Calculated results with some random noise added

Calculations on a single O interstitial and one Hf atom in place of a host Al atom side by side in α-Al2O3 with approximate HSE06 yield a neutral-state association energy of 3.96 eV. With approximate HSE06, we obtain for the Nb_Hf-Sr_Hf pair in monoclinic HfO2 an energy released by the reaction Nb_Hf(+1) + Sr_Hf(-2) → Nb_Hf–Sr_Hf(-1) of 1.11 eV. With approximate HSE06, we obtain for Ge on Ga's site next to In on Ga's site in wurtzite GaN (space group P63mc) a binding energy with pair and constituents neutral of -0.04 eV. With approximate HSE06, we obtain for the La_Zr-V_O pair in monoclinic ZrO2 a binding energy of the -1 complex of 0.07 eV. With approximate HSE06, we obtain for Ga on Si's site next to a vacancy of C in 4H-SiC (space group P63mc) a defect-pair binding energy for Ga_Si(-1) + v_C(+1) → Ga_Si–v_C(0) of 1.31 eV.